# Estimates from a network trained on simulations

crystal  space group  case  functional  remark  result
Ag2 Bi4 Se7  P2$_1$, No. 4  -  ML-r2SCAN+rVV10  -  estimated electronic band gap 0.76 eV
Rb2Na2GeO4  P-1  -  ML-DFT (r2SCAN)  -  estimated electronic band gap 3.52 eV
In3 N5 Ta4 Zn1  Fm$\bar{3}$m, No. 225  V$_{\mathrm{Ta}}^{×}$ defect, Ta-rich  ML-DFT (r2SCAN)  -  E$_{form}$ 2.29 eV
H5 Rb7 Se1  Cmcm, No. 63  Rb$_{\mathrm{Se}}$ defect  ML-r2SCAN+rVV10 with HSE06 band edges  further charges may be stable  acceptor level (-1/0) above E$_v$ 3.25 eV